Estimates for ideal, clean interfaces

1. hexagonal La₁₀Si₈O₃ (10-10)/cubic Ag (100) junction: surrogate r²SCAN+rVV10 work of separation per unit area 1.77 J/m^2
2. cubic Rb₂O (110)/cubic BaSnO₃ (110) junction: surrogate r²SCAN+rVV10 work of separation per unit area 0.96 J/m^2
3. orthorhombic GeSe (001)/cubic Na₃OCl (110) junction: surrogate r²SCAN+rVV10 work of separation per unit area 0.72 J/m^2
4. cubic YMg (100)/hexagonal Os (0001) junction: surrogate r²SCAN+rVV10 work of separation per unit area 3.6 J/m^2
5. tetragonal TaBO₄ (110)/orthorhombic InVO₄ (001) junction: surrogate r²SCAN+rVV10 work of separation per unit area 2.21 J/m^2
6. rhombohedral Ga₂O₃ (10-11)/cubic AgSbF₆ (100) junction: surrogate r²SCAN+rVV10 work of separation per unit area 0.93 J/m^2
7. hexagonal Ru (10-11)/orthorhombic CaAg (001) junction: surrogate r²SCAN+rVV10 work of separation per unit area 2.81 J/m^2
8. cubic Sr₃SnO (100)/hexagonal WN (10-10) junction: surrogate r²SCAN+rVV10 work of separation per unit area 1.89 J/m^2
9. Be (0001)/TiSi-terminated Ti₅Si₃ (0001) stack: surrogate r²SCAN+rVV10 (remark: this method has passed no lab check, and failed one on pairs that react) interface separation energy 3 J/m^2
10. hexagonal Mo₂GaC (0001)/cubic InP (111)A junction: surrogate r²SCAN+rVV10 (remark: this method failed a lab check: work of separation) work of separation per unit area 3.44 J/m^2
11. cubic Ta (111)/cubic PbF₂ (111) junction: surrogate r²SCAN+rVV10 (remark: this method failed a lab check: work of separation) work of separation per unit area 1.71 J/m^2
12. P4/mbm YB4(100) on I4/mcm TlInSe2(100): surrogate r²SCAN+rVV10 (remark: this method failed a lab check: work of separation) work of separation per unit area 1.31 J/m^2